| compound | theory | grain-boundary segregation free energy ΔG_seg [eV] |
|---|---|---|
| chlorine in hexagonal close-packed cobalt at 400 K | ML-r²SCAN | -1.13 |
| Te in Cu at 650 K | ML-r²SCAN | -0.94 |
| Cr impurity in Cu at T = 650 K | ML-r²SCAN | -0.30 |
| Li impurity in Cu at T = 750 K | ML-r²SCAN | -0.23 |
| Tc impurity in Ru at T = 700 K | ML-r²SCAN | -0.09 |
| Sc impurity in Rh at T = 550 K | ML-r²SCAN | -0.48 |
| Pt impurity in Al at T = 900 K | ML-r²SCAN | -0.55 |
| W in Pd at 500 K | ML-r²SCAN | -0.17 |
| Hf impurity in Ta at T = 600 K | ML-r²SCAN | -0.45 |
| Ta impurity in Al at T = 550 K | ML-r²SCAN | -0.32 |
| selenium in hexagonal close-packed cobalt at 750 K | ML-r²SCAN | -0.70 |
| Zr impurity in Co at T = 400 K | ML-r²SCAN | -1.00 |
| Sn impurity in Mo at T = 900 K | ML-r²SCAN | -0.88 |
| Tl impurity in Co at T = 900 K | ML-r²SCAN | -0.90 |
| B impurity in Co at T = 600 K | ML-r²SCAN | -1.46 |
| Ir in Pt at 850 K | ML-r²SCAN | 0.05 |
| Li in Au at 550 K | ML-r²SCAN | -0.08 |
| Tl impurity in Ru at T = 700 K | ML-r²SCAN | -0.95 |
| cadmium in hexagonal close-packed cobalt at 500 K | ML-r²SCAN | -0.59 |
| F impurity in Cu at T = 400 K | ML-r²SCAN | -1.01 |
| In in Ir at 900 K | ML-r²SCAN | -0.77 |
| Zr impurity in Ag at T = 600 K | ML-r²SCAN | -0.14 |
| O in Al at 800 K | ML-r²SCAN | -0.30 |
| Co in hcp Co at 600 K | ML-r²SCAN | -0.10 |
| Au impurity in Ir at T = 400 K | ML-r²SCAN | -0.74 |
| Pd impurity in W at T = 650 K | ML-r²SCAN | -1.50 |
| Au impurity in Cu at T = 900 K | ML-r²SCAN | -0.32 |
| Ba impurity in Ti at T = 500 K | ML-r²SCAN | -0.63 |
| Bi impurity in W at T = 850 K | ML-r²SCAN | -2.30 |
| Bi impurity in Cu at T = 850 K | ML-r²SCAN | -1.01 |
| Os impurity in Pt at T = 450 K | ML-r²SCAN | 0.00 |
| Sn impurity in Mo at T = 450 K | ML-r²SCAN | -0.95 |